Machine-learning estimates for materials that may not exist:

formula & method & remark & result \\
\hline
orthorhombic ScAlO$_{3}$(100)/tetragonal CuInS$_{2}$(110) interface & ML-r2SCAN+rVV10 with HSE06 band edges & - & band offset VBM(film) − VBM(substrate) -2.82 eV \\
Sr(001)–Ti-terminated CaTiO$_{3}$(010) (orthorhombic perovskite structure) interface & ML-r2SCAN+rVV10 & this method failed a lab check & work of interfacial separation per unit area 1.74 J m-2 \\